* schafarzikite-type MgSb2O4, Pd incorporated on the Sb sublattice (Pd_Sb): ML-DFT-HSE06 (remark: further charges may be stable) transition level above valence band (0/-1) 1.2 eV
* orthorhombic SrPbC12F10 (Pnnm), F-site vacancy (V_F): ML-DD-RSH-CAM (remark: further charges may be stable) transition level above valence band (0/-1) 4.1 eV
* monoclinic Li3Ca6MnAl3N9 (P21/c), P incorporated on the N sublattice (P_N): ML-r2SCAN with HSE06 band edges (remark: further charges may be stable) transition level above valence band (0/-1) 2.2 eV
* rhombohedral CdGe3Se4 (R-3m), Se-site vacancy (V_Se): ML-DFT-HSE06 (remark: further charges may be stable) transition level above valence band (0/-1) 0.3 eV
* monoclinic Ba2Mg2Bi3 (C2/m), Bi-site vacancy (V_Bi): ML-DFT-HSE06 (remark: further charges may be stable) transition level above valence band (0/-1) 0.7 eV
* tetragonal Li8N2Po (I41md), N-on-Po antisite defect (N_Po): ML-r2SCAN with HSE06 band edges (remark: further charges may be stable) transition level above valence band (0/-1) 0.8 eV
* Cu2CdSiSe2S2 (C2), Al on Si's site: ML-r2SCAN with HSE06 band edges (remark: further charges may be stable) transition level above valence band (0/-1) 0.1 eV
* LuTaO4 (C2/c), W on Ta's site: ML-DD-RSH-CAM (remark: further charges may be stable) transition level above valence band (0/-1) 5.1 eV